Sr₂Au₃InSi₄ (P4̄m2)
functional: ML-r2SCAN+rVV10
plasma frequency ω_p: 4.35 eV

La₄Ti₂CdPbO₁₂ (P2₁/c)
functional: ML-DFT-r2SCAN
effective hole mass: 1.70 m_e

Fm-3m K2SiF6(111) on R3c LiTaO3(11-20)
functional: ML-r2SCAN+rVV10
remark: this method failed a lab check
work of separation (WoS): 0.42 J m-2

CuAuAl₂Te₄ (I4̄2m)
functional: ML-r2SCANh
estimated electronic band gap: 1.40 eV